Estimates for ideal, clean interfaces

| Compound | Theory | Separation work [J/m^2] |
|---|---|---|
| NiS (11-20) (R3m) deposited on IrSi (101) (Pnma) | surrogate r²SCAN+rVV10 | 1.73 |